Properties predicted by machine learning for known or invented materials

| formula | symmetry | case | method | remark | result |
|---|---|---|---|---|---|
| amorphous Al22.6Si13.9Hf3.2O45.3N15.1 | - | - | ML-DFT (r2SCAN) | a learned potential made the glass | total dielectric constant (electronic + ionic) 9 |
| Ta5C3 | C2/m, no. 12 | - | ML-r2SCAN, quasi-harmonic to first order | - | mean linear thermal expansion coefficient at 300 K from r2SCAN 5 10⁻⁶/K |
| NaPb2ClO6 | P21/c, no. 14 | - | ML-DFT (r2SCAN) | - | m_h* 3.2 m_e |
| Rb6CoSe4 | P63mc, no. 186 | - | ML-r2SCAN+rVV10 | - | conduction-band effective mass 2.0 m_e |
| SiO2 (10-11) [P3221]/SiO2 (10-11) [P3221], lattice match 2 | - | - | ML-r2SCAN+rVV10 with HSE06 band edges | - | VBM of the film relative to the substrate 0.0 eV |
| Rb2Zn4SnGeSe8 | P63/mmc, no. 194 | neutral vacant selenium site, under selenium-rich conditions | ML-r2SCAN+rVV10 | - | E_f 2.4 eV |
| O-terminated PtCoO2 (0001)–CoAl (110) interface | - | - | ML-r2SCAN+rVV10 | this method failed a lab check | work of separation W_sep 3.5 J m⁻² |
| AcScO3 | R-3c | interstitial Sc, in the growth that favours it most | ML-r2SCAN with HSE06 band edges | further charges may be stable | defect formation energy at mid-gap 1.4 eV |
| Ba4RhP | F-43m, no. 216 | - | ML-r2SCAN+rVV10 | - | shear modulus μ 7 GPa |
| amorphous cobalt-scandium-boron (42 at.% Co, 18 at.% Sc and 40 at.% B) | - | - | ML-DFT (r2SCAN) | a learned potential made the glass | formation energy -0.2 eV/atom |
| Ba3Na4SrAlGa3S12 | C2, no. 5 | - | ML-DFT (r2SCAN) | - | estimated E_g 3.3 eV |
| V2Sn2O7 | Cm, no. 8 | - | ML-DFT (r2SCAN) | - | m_h* 5 m_e |
| amorphous silicon-phosphorus-oxygen (29 at.% Si, 63 at.% P and 8 at.% O, 2.537 g/cc) | - | - | ML-DFT (r2SCAN) | a learned potential made the glass | total dielectric constant (electronic + ionic) 14 |
| Au2Co | I4/mmm, no. 139 | - | ML-DFT (LDA) | - | estimated E_g 0.0 eV |
| In0.125Al0.3125Ga0.5625As/Si0.875Ge0.09375Sn0.03125 interface on a (001) Zn0.9375Cd0.0625Se substrate | - | - | ML-HSE06 with spin–orbit coupling | this method failed a lab check | VBM of In0.125Al0.3125Ga0.5625As relative to Si0.875Ge0.09375Sn0.03125 -0.2 eV |
| Pt7Cu/BAs (001) stack | - | - | ML-r2SCAN with HSE06 band edges | this method failed a lab check | n-type SBH 1.3 eV |
| amorphous Ga0.7Zr0.3O1.65/GaN interface | - | - | ML-r2SCAN with hybrid band edges | a learned potential made the glass; this method failed a lab check | conduction-band offset ΔE_c (barrier for electrons) 0.9 eV |
| AlP (110) [F-43m] with a Fe (100) [Im-3m] overlayer | - | - | ML-r2SCAN+rVV10 with HSE06 band edges | this method failed a lab check | n-type SBH 0.7 eV |
| Al in Mo at 700 K | - | - | ML-DFT (r2SCAN) | - | Gibbs free energy of grain boundary segregation -0.2 eV |
| Pd2Rh2GeSi | P-42m | - | ML-hybrid DFT (HSE06) | - | estimated E_g 0.0 eV |
| β-Al0.5In0.5GaO3/β-AlGaO3 interface on a (001) β-Al0.25Ga1.75O3 substrate | - | - | an ML model of a dielectric-dependent hybrid with spin–orbit coupling | this method failed a lab check | CBM of β-AlGaO3 relative to β-Al0.5In0.5GaO3 1.0 eV |
| As2Sn2S9 | Cc, no. 9 | - | ML-hybrid DFT (HSE06) | - | estimated E_g 2.6 eV |
| LiTl (100) [Pm-3m] on a Cu2ZnSnS4 (100) [I-4] substrate | - | - | ML-r2SCAN+rVV10 | this method failed a lab check | work of separation W_sep 1.7 J m⁻² |
| TaIr3/AlN (10-10) stack | - | - | ML-r2SCAN with HSE06 band edges | this method failed a lab check | n-type SBH 3.0 eV |
| Cr3Cu21Au40 | P-3m1, no. 164 | - | ML-DFT (r2SCAN) | - | estimated E_g 0.0 eV |
| Y2Zr8O19 | P-4m2, no. 115 | - | ML-DFT (r2SCAN) | without LO-TO splitting | top zone-centre optical mode 715 cm⁻¹ |
| Ag2ICl6 | C2/c | - | ML-r2SCAN+rVV10 | - | estimated E_g 0.0 eV |
| BN (110) [F-43m] on a Gd2O3 (110) [Ia-3] substrate | - | - | ML-r2SCAN+rVV10 | this method failed a lab check | work of separation W_sep 1.8 J m⁻² |
| CaYRh4Sn2 | P-6m2, no. 187 | - | ML-DFT (r2SCAN) | - | shear modulus μ 42 GPa |
| Zr5PdIn4 | P4/mmm, no. 123 | - | ML-DFT (r2SCAN) | - | shear modulus μ 49 GPa |
| Mg2InSbO6 | R3, no. 146 | - | ML-hybrid DFT (HSE06) | - | estimated E_g 4.2 eV |
| YCrOSe2 | C2/m, no. 12 | - | ML-DFT (r2SCAN) | - | enthalpy of formation -2.1 eV/atom |